Neural-network predictions for known or invented materials.

Q: What does ML-r²SCAN give for the MgSi14GeC14 (001) surface (Cm)?
A: The ionization energy is 4.36 eV.